Predictions of a model fitted to DFT for real and hypothetical materials (not first-principles results).

Compound  Theory  Result
MgS0.4375Te0.5625/In0.0625Ga0.9375Sb on InP(001)  ML-HSE06 + SOC  predicted band gap Eg of MgS₀.₄₃₇₅Te₀.₅₆₂₅ 2.62 eV
CdSe/Hg0.3125Zn0.6875S0.9375Se0.0625 on GaAs0.5P0.5(001)  ML-HSE06 + SOC  predicted band gap Eg of CdSe 1.20 eV
GaAs/AlₓGa₁₋ₓSb (x = 0.25) heterojunction, strained to InP (001)  ML-HSE06 + SOC  predicted band gap Eg of GaAs 0.64 eV
InN/In₀.₈₁₂₅Ga₀.₁₈₇₅As₀.₅P₀.₅ heterojunction, strained to GaAs (110)  ML-HSE06 + SOC  predicted band gap Eg of InN 0.56 eV
AlₓGa₁₋ₓSb (x = 0.6875)/Al₀.₈₁₂₅Ga₀.₁₈₇₅As₀.₅₆₂₅P₀.₄₃₇₅ heterojunction, strained to InAs (110)  ML-HSE06 + SOC  predicted band gap Eg of Al₀.₆₈₇₅Ga₀.₃₁₂₅Sb 1.15 eV
Ge/Al₀.₇₅Ga₀.₂₅As₀.₆₂₅P₀.₃₇₅ heterojunction, strained to Si₀.₇₅Ge₀.₂₅ (110)  ML-HSE06 + SOC  predicted band gap Eg of Ge 0.456 eV
In0.6875Ga0.3125As/AlAs on InP(001)  ML-HSE06 + SOC  predicted band gap Eg of In₀.₆₈₇₅Ga₀.₃₁₂₅As 0.475 eV
In0.1875Ga0.8125As0.9375Sb0.0625/In0.375Al0.1875Ga0.4375As on InP(110)  ML-HSE06 + SOC  predicted band gap Eg of In₀.₁₈₇₅Ga₀.₈₁₂₅As₀.₉₃₇₅Sb₀.₀₆₂₅ 0.498 eV